Estimated by a model fitted to DFT

Q: What does surrogate r2SCAN+rVV10 give for CsCl-type TbMg(110) grown on tetragonal Sr₄As₂O(001) (remark: this method failed a lab check: work of separation)?
A: The work of separation is 0.76 J/m².